Neural-network predictions for known or invented materials:

formula; symmetry; theory; predicted band gap [eV]
Ge7S8; Imm2; an ML model of an optimally tuned hybrid with spin-orbit coupling; 1.57